{"compound": "BaLaTcN4", "space_group": "P21/m", "method": "ML-r²SCAN", "mh [mₑ]": 4.7}
{"compound": "bilayer Ta3Cl8", "method": "ML-r²SCAN+rVV10", "remark": "this method failed a lab check", "work of separation W_sep [J m-2]": 0.234}